Approximate values: calculated results with some random noise added.

In the approximate r2SCAN description of a vacancy of In next to a vacancy of O in bixbyite In2O3 (Ia-3), the minimum energy found with respect to the nearest pair for charge -1 and defect–defect distance 4.3 Å is about 1.80 eV.
Note on B on Ga's site next to a vacancy of N in wurtzite GaN (P63mc): minimum energy found with respect to the nearest pair for charge +3 and defect–defect distance 3.74 Å with approximate r2SCAN is about 1.2 eV.
For a N–W defect pair (N$_{O}$–W$_{Hf}$) in HZO (Pc, an ordered alloy) (remark: a level of N_O–W_Hf may be missing), the approximate r2SCAN minimum energy found with respect to the nearest pair for charge +1 and defect–defect distance 4.74 Å is 1.4 eV.
Result for an O–Sc defect pair (O$_{N}$–Sc$_{Al}$) in aluminum nitride, approximate r2SCAN level, minimum energy found with respect to the nearest pair for charge +1 and defect–defect distance 4.37 Å: 0.44 eV.
Checked the approximate r2SCAN minimum energy found with respect to the nearest pair for charge +1 and defect–defect distance 4.01 Å for P on Ge's site next to Si on Ge's site in diamond-cubic Ge (Fd-3m) and got about -0.12 eV.
If you need the minimum energy found with respect to the nearest pair for charge -2 and defect–defect distance 4.52 Å for C on Si's site next to Zn on Si's site in diamond cubic Si (Fd-3m), approximate r2SCAN gives 0.63 eV.
The approximate r2SCAN data give the minimum energy found with respect to the nearest pair for charge +2 and defect–defect distance 5.45 Å for Bi on Si's site next to P on Si's site in diamond cubic Si (Fd-3m) as -0.34 eV.
If you need the minimum energy found with respect to the nearest pair for charge -1 and defect–defect distance 4.24 Å for a N–Si defect pair (N$_{O}$–Si$_{Hf}$) in zircon-type hafnium orthosilicate, approximate r2SCAN gives 0.58 eV.
For reference, the approximate r2SCAN minimum energy found with respect to the nearest pair for charge -3 and defect–defect distance 4.49 Å for a N–Sr defect pair (N$_{O}$–Sr$_{Hf}$) in monoclinic hafnia (P2$_{1}$/c) is 0.12 eV.
Within the approximate r2SCAN approximation, the minimum energy found with respect to the nearest pair for charge 0 and defect–defect distance 4.24 Å for a F–N defect pair (F$_{O}$–N$_{O}$) in θ-aluminum oxide (C2/m) takes the value 0.33 eV.
For a system consisting of an Al–N defect pair (Al$_{Hf}$–N$_{O}$) in HZO (Pc, an ordered alloy), the approximate r2SCAN minimum energy found with respect to the nearest pair for charge -2 and defect–defect distance 4.24 Å is -0.2 eV.
The minimum energy found with respect to the nearest pair for charge +1 and defect–defect distance 4.54 Å that approximate r2SCAN assigns to Nb on Hf's site next to Sn on Hf's site in monoclinic HfO2 (P21/c) is about -0.04 eV.
Using approximate r2SCAN, we find that the minimum energy found with respect to the nearest pair for charge 0 and defect–defect distance 3.58 Å for a C–P defect pair (C$_{N}$–P$_{Si}$) in beta-silicon nitride is 1.11 eV.
Evaluating the minimum energy found with respect to the nearest pair for charge +2 and defect–defect distance 4.79 Å for F on O's site next to Zr on La's site in hexagonal La2O3 (P-3m1) with approximate r2SCAN gives about 0.33 eV.
[approximate r2SCAN] The minimum energy found with respect to the nearest pair for charge +4 and defect–defect distance 4.36 Å for an O–S defect pair (O$_{C}$–S$_{C}$) in 4H-silicon carbide (P6$_{3}$mc) (remark: O_C–S_C(+4) may not be converged) is about -0.58 eV.
What does approximate r2SCAN give for the minimum energy found with respect to the nearest pair for charge -2 and defect–defect distance 3.56 Å of a N–Zn defect pair (N$_{O}$–Zn$_{Al}$) in α-aluminum oxide? about -0.20 eV.
Note that the approximate r2SCAN minimum energy found with respect to the nearest pair for charge +2 and defect–defect distance 3.93 Å for a F–F defect pair (F$_{O}$–F$_{O}$) in bixbyite yttria is about -0.14 eV.
What does approximate r2SCAN give for the minimum energy found with respect to the nearest pair for charge +1 and defect–defect distance 3.85 Å of a Bi–C defect pair (Bi$_{Si}$–C$_{Si}$) in silicon? about 0.0 eV.
